Surrogate-model predictions

compound, space group, case, functional, remark, result
α-Al2O3, -, nearest-neighbour configuration of the Ca_Al substitutional defect and the O_i defect, ML-HSE06, -, reaction energy gain for Ca_Al(-1) + O_i(-2) → Ca_Al–O_i(-3) -0.12 eV
"hafnon, HfSiO4", -, Zn interstitial [+1], estimated r2SCAN, -, migration barrier 0.21 eV
La2O3, -, "Cd interstitial [+2], hexagonal", estimated HSE06, -, long-range migration barrier 0.61 eV
alpha-quartz SiO2, -, Ag on the Si sublattice in the first coordination shell of a single B atom replacing Si, ML-HSE06, -, pair binding energy for a Fermi level at mid-gap -0.16 eV
sphalerite-type CdTe, -, nearest-neighbour configuration of the Co interstitial and Fe at a site normally held by Cd, surrogate HSE06, -, neutral binding energy 0.2 eV
wurtzite BeO, P63mc, Lu_Be-Re_Be complex, surrogate HSE06, -, binding energy (positive if they attract) (Fermi level at the valence band's top) -2.02 eV
fluorite CaF2, -, 1NN complex of Ga on the F sublattice with O substituting for F, estimated HSE06, -, binding energy of the pair in charge state +5 0.21 eV
zinc-blende InP, -, interstitial Cu atom and a single In vacancy on neighbouring sites, estimated HSE06, shallow levels aren't counted, ε(+1/0) referenced to the valence band edge 0.21 eV
4H-SiC, -, nearest-neighbour configuration of substitutional Si on the C site and the C monovacancy, ML-predicted HSE06, -, binding energy for E_F pinned at the conduction band's bottom 1.37 eV
α-GaN, -, Mg on Ga's site next to a vacancy of Ga, estimated HSE06, -, binding energy when E_F lies at the conduction band's bottom -1.33 eV
orthorhombic Si2N2O, -, B at a site normally held by Si adjacent to P occupying one O site, ML-HSE06, shallow levels aren't counted, ε(+4/+3) − E_V 0.08 eV
HfZrO4, Pc, "La at a site normally held by Hf adjacent to O at an interstitial site, an ordered alloy", surrogate HSE06, -, binding energy (positive if they attract) (La_Hf(0) + O_i(+2) → La_Hf–O_i(+2)) 0.87 eV
monoclinic HfO2, P21/c, extra O atom between lattice sites next to a single Mg atom replacing Hf, surrogate HSE06, -, equilibrium binding energy at the conduction band's bottom -0.52 eV
B4 ZnO, -, C_O-Mg_Zn pair, estimated HSE06, shallow levels aren't counted, +2/+1 transition level relative to the CBM (downward) 1.67 eV
rhombohedral perovskite LaAlO3, -, Re substituting for La as a nearest neighbour of the C_La substitutional defect, ML-predicted HSE06, shallow levels aren't counted, "-4/-5 level, VBM-referenced 5.04 eV"
LiTaO3, -, "Fe on interstitial sites, q = +3, rhombohedral", ML-r2SCAN, -, activation energy for migration 2.24 eV
MgO, Fm-3m, single F atom replacing O next to a single O vacancy, estimated HSE06, -, binding energy (positive if they attract) (Fermi level at mid-gap) -0.42 eV
diamond (C), -, one Fe atom in an interstitial position with an empty C lattice site as its nearest neighbour, estimated HSE06, shallow levels aren't counted, ε(0/-1) above the valence band maximum 3.04 eV
2H-WSe2, P63/mmc, V_W defect immediately neighbouring Ti occupying one W site, estimated HSE06, shallow levels aren't counted, ε(-2/-3) referenced to the valence band edge 1.34 eV
Si, -, "Ta_Si–V_Si complex carrying total charge -2, diamond-cubic", surrogate r2SCAN, -, rate-limiting migration barrier 1.95 eV
baddeleyite (ZrO2), -, complex of S at a site normally held by O and Si on the Zr sublattice at nearest-neighbour separation, ML-estimated HSE06, shallow levels aren't counted, location of ε(+8/+6) above the valence band edge 0.24 eV
SnO2, P42/mnm, "Sb_Sn–V_Sn pair in the -3 charge state, rutile", ML-estimated HSE06, -, migration barrier 3.14 eV
w-AlN, -, one Fe atom in place of a host Al atom next to one Fe atom in place of a host Al atom, ML-HSE06, shallow levels aren't counted, "+1/0 level, VBM-referenced 0.33 eV"
tetragonal SrTiO3, I4/mcm, nearest-neighbor pair of a fluorine atom at an interstitial site and barium at a titanium site, ML-HSE06, -, stabilization energy of the pair in Ba_Ti(0) + F_i(-1) → Ba_Ti–F_i(-1) 0.94 eV